Surrogate-model predictions (not simulated directly):

When BeS(110) with a Cu(111) overlayer, coincidence cell 2 is calculated with ML-r²SCAN+rVV10 with HSE06 band edges (remark: this method failed a lab check), the Schottky barrier height for electrons is 1.5 eV.
We ran ML-r²SCAN+rVV10 with HSE06 band edges on Fm-3m InTe(110) on Pnma YScO3(001) (remark: this method failed a lab check) and found that its Schottky barrier height for electrons is 3.6 eV.
We ran ML-r²SCAN+rVV10 with HSE06 band edges on CaIr2P2(0001) with a FeSn(0001) overlayer (remark: this method failed a lab check) and found that its Schottky barrier height for electrons is 0.4 eV.
We ran ML-r²SCAN+rVV10 with HSE06 band edges on Lu2SiO5(20-1) with a VTc(110) overlayer (remark: this method failed a lab check) and found that its Schottky barrier height for electrons is 2.2 eV.
When MgCN2(01-12) with a Zr3Al3C5(0001) overlayer is calculated with ML-r²SCAN+rVV10 with HSE06 band edges (remark: this method failed a lab check), the Schottky barrier height for electrons is 1.4 eV.
We ran ML-r²SCAN+rVV10 with HSE06 band edges on P63/mmc Tm(0001) on Ia-3 Gd2O3(110) (remark: this method failed a lab check; 4f levels left out) and found that its Schottky barrier height for electrons is 0.8 eV.
When monoclinic Al2O3(100) with a Rh(100) overlayer is calculated with ML-r²SCAN+rVV10 with HSE06 band edges (remark: this method failed a lab check), the Schottky barrier height for electrons is 2.7 eV.
When CuBSe2(101) with a Cu3Al(001) overlayer is calculated with ML-r²SCAN+rVV10 with HSE06 band edges (remark: this method failed a lab check), the Schottky barrier height for electrons is 1.7 eV.
We ran ML-r²SCAN+rVV10 with HSE06 band edges on trigonal SiO2(01-11) with a TaN(10-10) [P-6m2] overlayer (remark: this method failed a lab check) and found that its Schottky barrier height for electrons is 4.0 eV.
When BeO(11-20) with a Pd(100) overlayer is calculated with ML-r²SCAN+rVV10 with HSE06 band edges (remark: this method failed a lab check), the Schottky barrier height for electrons is 5.5 eV.
We ran ML-r²SCAN+rVV10 with HSE06 band edges on Te2O5(001) with a MgAu(111) overlayer (remark: this method failed a lab check) and found that its Schottky barrier height for electrons is 0.5 eV.
When TbPO4(100) with a LaZn5(10-10) overlayer is calculated with ML-r²SCAN+rVV10 with HSE06 band edges (remark: this method failed a lab check; 4f levels left out), the Schottky barrier height for electrons is 2.8 eV.
When P63/mmc Zr(10-11) on Pm-3m RbCaF3(110) is calculated with ML-r²SCAN+rVV10 with HSE06 band edges (remark: this method failed a lab check), the Schottky barrier height for electrons is 1.6 eV.
When Sm2O2Te(101) with a bcc W(111) overlayer is calculated with ML-r²SCAN+rVV10 with HSE06 band edges (remark: this method failed a lab check; 4f levels left out), the Schottky barrier height for electrons is 0.4 eV.
We ran ML-r²SCAN+rVV10 with HSE06 band edges on PdS(110) with a PrMg2(111) overlayer (remark: this method failed a lab check; 4f levels left out) and found that its Schottky barrier height for electrons is -0.2 eV.
When SiC2N4(110) with a CoAl(110) overlayer is calculated with ML-r²SCAN+rVV10 with HSE06 band edges (remark: this method failed a lab check), the Schottky barrier height for electrons is 3.0 eV.
When KI(100) with a Cr2AlC(0001) overlayer is calculated with ML-r²SCAN+rVV10 with HSE06 band edges (remark: this method failed a lab check), the Schottky barrier height for electrons is 0.8 eV.
When AlInN2(100) [wurtzite (11-20)] with an Al(100) overlayer is calculated with ML-r²SCAN+rVV10 with HSE06 band edges (remark: this method failed a lab check), the Schottky barrier height for electrons is 0.3 eV.
When P63/mmc Pm(0001) on Fm-3m RbF(100) is calculated with ML-r²SCAN+rVV10 with HSE06 band edges (remark: this method failed a lab check; 4f levels left out), the Schottky barrier height for electrons is 0.5 eV.
When HoN(100) with a MgB2(0001) overlayer is calculated with ML-r²SCAN+rVV10 with HSE06 band edges (remark: this method failed a lab check; 4f levels left out), the Schottky barrier height for electrons is 0.1 eV.
We ran ML-r²SCAN+rVV10 with HSE06 band edges on BaBiO3(010) with a ScSb(100) overlayer (remark: this method failed a lab check) and found that its Schottky barrier height for electrons is -0.2 eV.
When P6/mmm NbAu2(11-20) on P63/mmc YCuO2(10-10) is calculated with ML-r²SCAN+rVV10 with HSE06 band edges (remark: this method failed a lab check), the Schottky barrier height for electrons is 1.9 eV.
We ran ML-r²SCAN+rVV10 with HSE06 band edges on Rb2Te(111) with an Ag(100) overlayer (remark: this method failed a lab check) and found that its Schottky barrier height for electrons is 0.5 eV.
We ran ML-r²SCAN+rVV10 with HSE06 band edges on MgSe2(110) with a LaPt2(100) overlayer (remark: this method failed a lab check) and found that its Schottky barrier height for electrons is 0.9 eV.
We ran ML-r²SCAN+rVV10 with HSE06 band edges on CrCl3(0001) with a NiSi2(110) overlayer (remark: this method failed a lab check) and found that its Schottky barrier height for electrons is 0.8 eV.
We ran ML-r²SCAN+rVV10 with HSE06 band edges on CaS(100) with a LiGa(100) overlayer (remark: this method failed a lab check) and found that its Schottky barrier height for electrons is 0.8 eV.
We ran ML-r²SCAN+rVV10 with HSE06 band edges on tetragonal HfO2(100) with a WN(10-12) overlayer, coincidence cell 2 (remark: this method failed a lab check) and found that its Schottky barrier height for electrons is 2.0 eV.
We ran ML-r²SCAN+rVV10 with HSE06 band edges on Cu2ZnGeS4(001) with a Mg(10-10) overlayer (remark: this method failed a lab check) and found that its Schottky barrier height for electrons is 0.5 eV.
When Li3P(0001) with a Bi2Ir2O7(111) overlayer is calculated with ML-r²SCAN+rVV10 with HSE06 band edges (remark: this method failed a lab check), the Schottky barrier height for electrons is 0.4 eV.
When Al2Ge2O7(100) with a NiSb2(010) overlayer is calculated with ML-r²SCAN+rVV10 with HSE06 band edges (remark: this method failed a lab check), the Schottky barrier height for electrons is 1.9 eV.
We ran ML-r²SCAN+rVV10 with HSE06 band edges on CdF2(110) with a hexagonal C(0001) overlayer, coincidence cell 3 (remark: this method failed a lab check) and found that its Schottky barrier height for electrons is 1.3 eV.
When AgScO2(0001) with an Ir(111) overlayer, coincidence cell 2 is calculated with ML-r²SCAN+rVV10 with HSE06 band edges (remark: this method failed a lab check), the Schottky barrier height for electrons is 3.0 eV.